Neural-network predictions (not simulated directly):

With ML-r²SCAN+rVV10 with HSE06 band edges, we obtain for Fm-3m Ag(100) on F-43m VFeSb(110), fit 2 (remark: this method failed a lab check) a Schottky barrier height for electrons of 0.8 eV. With ML-r²SCAN with HSE06 band edges, we obtain for the Mo3P/ZnTe(001) contact (remark: this method failed a lab check) a Schottky barrier height for electrons of 1.4 eV. With ML-r²SCAN, we obtain for O12Rh2W3 in Cmm2, #35 an electron effective mass m* of 1.0 m_e. With ML-r²SCAN, we obtain for a CaGa2La2O8Pb(10-1) slab in P2_1, #4 a surface energy σ of 1.0 J m⁻². With ML-r²SCAN, we obtain for a full-Heusler Ir2MnSi(110) slab a surface energy σ of 1.7 J m⁻². Calculations on an AgF6GaMg(0001) slab in P-31c, #163 with ML-r²SCAN yield a surface energy σ of 0.3 J m⁻². With ML-r²SCAN+U and HSE06, we obtain for CaMgO7Si2Sr in P-1, #2 a high-frequency dielectric constant ε∞ of 2.7. Calculations on the (116) surface of YAu2B2C in I4/mmm with ML-r²SCAN yield a work function of 4.1 eV.